Learned estimates of DFT results for real and hypothetical materials (not simulated directly)

Formula & Symmetry & Case & Functional & Valence band maximum below the vacuum level [eV] \\
\hline
KLaCl4 & I41/a & (001) slab, from the bulk band edges & ML-r2SCAN & 7.70 \\